Machine-learning estimates, not calculations

## cubic Y2O3, interstitial Mn beside Hf in place of one Y atom
ML-predicted HSE06 results
remark: shallow levels aren't counted
CBM-referenced depth of ε(+3/+2): 3.31 eV

## zinc-blende GaAs, nearest-neighbor pair of interstitial Mn and Hf in place of one Ga atom
ML-HSE06 results
remark: shallow levels aren't counted
ε(+2/+1) measured down from the conduction band edge: 0.78 eV

## bixbyite Sc2O3, As on O's site next to P on Sc's site
surrogate HSE06 results
remark: shallow levels aren't counted
depth of the +7/+5 level below the CBM: 4.81 eV

## bixbyite In2O3, Ca at a site normally held by In adjacent to the In vacancy
ML-estimated HSE06 results
remark: shallow levels aren't counted
charge transition level (0/-1) below the conduction band minimum: 1.12 eV

## tungstenite (WS2) (space group P63/mmc), P replacing a W atom paired with Si on the W site
surrogate HSE06 results
remark: shallow levels aren't counted
transition level below conduction band (-1/-2): 0.71 eV

## Hf0.5Zr0.5O2 in hafnia's polar orthorhombic form, with Hf and Zr in alternate (001) planes, Si_Hf-Fe_i complex
ML-predicted HSE06 results
remark: shallow levels aren't counted
charge transition level (+3/+2) below the conduction band minimum: 3.6 eV

## α-Al2O3 (space group R-3c), arsenic at an oxygen site next to a Zn_Al substitution
ML-predicted HSE06 results
remark: shallow levels aren't counted
+3/+2 thermodynamic level below the CBM: 6.73 eV

## wurtzite GaN, sulfur at a nitrogen site next to an extra, interstitial beryllium atom
ML-predicted HSE06 results
remark: shallow levels aren't counted
+3/+1 transition level relative to the CBM (downward): 0.38 eV

## tetragonal SrTiO3, Hf on Sr's site next to Mo on Sr's site
estimated HSE06 results
remark: shallow levels aren't counted
energy of the +5/+4 transition below the conduction band bottom: 1.86 eV

## β-Ga2O3, complex of substitutional Mo on the Ga sublattice and the Ga vacancy
ML-HSE06 results
remark: shallow levels aren't counted
transition level below conduction band (+2/+1): 3.23 eV

## α-quartz SiO2, Al-on-Si substitution adjacent to a single Si vacancy
ML-estimated HSE06 results
remark: shallow levels aren't counted
E_C − ε(-4/-5): 1.51 eV

## wurtzite AlN, Sc_Al-Zr_Al complex
ML-HSE06 results
remark: shallow levels aren't counted
distance of the +1/0 level below the conduction band: 1.34 eV

## 4H-SiC, one Mg atom in place of a host Si atom and a single Sc atom replacing C side by side
ML-HSE06 results
remark: shallow levels aren't counted
energy of the +3/+2 transition below the conduction band bottom: 3.1 eV

## zinc-blende BAs, silicon on the arsenic site beside molybdenum on the boron site
ML-estimated HSE06 results
remark: shallow levels aren't counted
CBM-referenced depth of ε(+1/0): 0.78 eV

## polar orthorhombic HfO2, 1NN complex of La on the Hf sublattice with I occupying one O site
ML-predicted HSE06 results
remark: shallow levels aren't counted
+4/+2 level below the conduction band minimum: 5.33 eV

## monoclinic ZrO2, C on the O site paired with a Cu_i interstitial
ML-predicted HSE06 results
remark: shallow levels aren't counted
E_C − ε(+5/+2): 2.58 eV

## rutile TiO2 (space group P42/mnm), As substituting for Ti next to a K_i interstitial
surrogate HSE06 results
remark: shallow levels aren't counted
transition level below conduction band (+2/0): 0.68 eV

## β-Si3N4, Y substituting for Si paired with the Hf-on-Si substitution at nearest-neighbour distance
ML-HSE06 results
remark: shallow levels aren't counted
+1/0 thermodynamic level below the CBM: 5.47 eV

## InGaZnO4 (space group P2/m), Al on the Zn sublattice directly beside Na on the Zn sublattice, an ordered alloy
surrogate HSE06 results
remark: shallow levels aren't counted
transition level below conduction band (+1/0): 2.88 eV

## rock-salt MgO, Te on O's site next to interstitial K
ML-predicted HSE06 results
remark: shallow levels aren't counted
depth of the +5/+3 level below the CBM: 6.42 eV